{"compound": "P-4m2 AlInP2(112) [zincblende (110)] on P-4m2 CdZnTe2(100) [zincblende (110)]", "method": "ML-r2SCAN+rVV10", "remark": "this method failed a lab check", "work of separation [J/m²]": 0.60}
{"compound": "(0001)-oriented Ca2Ir3In surface", "space_group": "R-3m", "method": "ML-r2SCAN", "surface energy [J/m²]": 1.22}
{"compound": "Sc2AuGe", "space_group": "P21/m", "method": "ML-r2SCAN", "shear modulus [GPa]": 49.0}
{"compound": "Cs2Pb2IF5", "space_group": "C2", "method": "ML-r2SCAN+rVV10", "predicted band gap [eV]": 3.28}
{"compound": "YMg2Au4Sn", "space_group": "P4/mbm", "method": "ML-r2SCAN", "bulk modulus [GPa]": 91}
{"compound": "AlxGa1−xAs (x = 0.6875)/GaAs1−xPx (x = 0.4375) heterojunction, (110) orientation, at the in-plane lattice constant of InP", "method": "ML-HSE06 with spin–orbit coupling", "remark": "this method failed a lab check", "hole barrier from the first layer into the second [eV]": -0.27}
{"compound": "(100)-oriented CaHf3S4 surface", "space_group": "Pm-3m", "method": "ML-PBEsol", "surface energy [J/m²]": 0.57}
{"compound": "KNiBr3", "space_group": "P63/mmc", "method": "ML-r2SCAN+U+rVV10 and HSE06", "electronic permittivity": 3.42}
{"compound": "bilayer HfSe3", "method": "ML-r2SCAN+rVV10", "remark": "this method failed a lab check", "work of separation [J/m²]": 0.339}
{"compound": "hafnium disulphide (HfS2)", "space_group": "Fd-3m", "system": "Al substitutional on Hf, growth conditions most conducive to defect formation", "method": "ML-r2SCAN with HSE06 band edges", "remark": "further charges may be stable", "formation energy with Fermi level in mid gap [eV]": 1.08}
{"compound": "Pn-3m Ag2O(110)/Fm-3m Mg2Ge(111) stack", "method": "ML-r2SCAN+rVV10 with HSE06 band edges", "valence offset (film less substrate) [eV]": -1.11}
{"compound": "Y2ZnRu3", "space_group": "R-3m", "method": "ML-r2SCAN", "plasma frequency [eV]": 3.99}
{"compound": "Zn3(PO4)2", "space_group": "P-1", "system": "neutral Zn vacancy, Zn-rich", "method": "ML-r2SCAN", "defect formation energy [eV]": 6.73}
{"compound": "amorphous Ta72Mg15Ge13 oxide", "method": "ML-r2SCAN+rVV10", "remark": "a learned potential made the glass", "density [g/cm³]": 6.87}
{"compound": "a-Al2O3 covered by SrTl", "method": "ML-r2SCAN", "remark": "a learned potential made the glass; this method failed a lab check", "effective work function [eV]": 3.31}
{"compound": "Sr3YIrO6", "space_group": "R-3c", "method": "ML-r2SCAN", "electronic permittivity": 4.46}